Calculated results with some random noise added

monoclinic HfO2 in P21/c, Ti on Hf's site next to interstitial F
functional: approximate HSE
remark: Ti_Hf–F_i can rearrange into a lower defect
ε(−1/−2) − Ev: 4.56 eV